Learned estimates of DFT results for possibly hypothetical materials

compound & symmetry & case & functional & remark & result \\
\hline
NaLi$_7$Ce$_4$O$_{12}$ & C2/c & - & ML-DFT (r2SCAN) & - & bulk modulus 85 GPa \\
magnesium boronitride & P4/mmm & N$_{i}$ & ML-hybrid DFT (HSE06) & further charges may be stable & transition level above valence band (+1/0) 0.45 eV \\
RaSrAg2Sb2 & P-3m1 & - & ML-r²SCAN+rVV10 & - & formation energy -0.86 eV per atom \\
ZnInAlO$_4$(21$\bar{3}$1) & R3m & from the bulk band edges & ML-DFT (r2SCAN) & - & ionization energy 6.27 eV \\
BaSi/diamond(111) contact & - & - & ML-DFT (r2SCAN) & - & interface energy 3.39 J/m² \\
Y$_2$Co$_3$CuSb$_4$ & P$\bar{4}$m2 & - & ML-hybrid DFT (HSE06) & - & predicted band gap 0.00 eV \\
TlIBr$_2$ & R$\bar{3}$m & - & ML-r²SCAN+rVV10 & - & formation energy -0.51 eV per atom \\
β-Al$_{0.25}$In$_{0.25}$Ga$_{1.5}$O$_3$–β-Al$_{1.25}$In$_{0.5}$Ga$_{0.25}$O$_3$ heterointerface, coherently strained to (001)-oriented β-Al$_{1.25}$Ga$_{0.75}$O$_3$ & - & - & an ML model of a dielectric-dependent hybrid + SOC & this method failed a lab check & hole barrier from the first layer into the second 0.08 eV \\
Na2CoGa2O6 & P4/mnc & - & ML-r²SCAN+U & without LO-TO splitting & highest zone-center phonon 732 cm⁻¹ \\
TaN(110)–1L-GaTe interface & - & - & ML-r²SCAN+rVV10 with HSE06 band edges & this method failed a lab check & electron barrier 0.66 eV \\
Rb3TiI6 & P21/c, monoclinic & - & ML-r²SCAN+U+rVV10 & - & predicted band gap 1.52 eV \\
NbMoSi & Pnma & (010) surface & ML-DFT (r2SCAN) & - & work function 4.34 eV \\
Ca2YOsO6 & Pcca & - & ML-r²SCAN, quasi-harmonic to first order & - & mean linear thermal expansion at 300 K by r2SCAN 7.2 10⁻⁶/K \\
hafnium metal & I4/mmm & dilute Se dopant & ML-DFT (r2SCAN) & - & heat of solution from its element -0.55 eV \\
In0.75Al0.25P/GaAs0.4375P0.5625 on GaAs(001) & - & - & ML-HSE06 + SOC & this method failed a lab check & electron barrier from the first layer into the second 0.05 eV \\
β-Al$_{1.25}$In$_{0.5}$Ga$_{0.25}$O$_3$–β-Ga$_{1.75}$In$_{0.25}$O$_3$ heterointerface, coherently strained to (010)-oriented β-In$_{0.5}$Ga$_{1.5}$O$_3$ & - & - & an ML model of a dielectric-dependent hybrid + SOC & this method failed a lab check & electron barrier from the first layer into the second -0.64 eV \\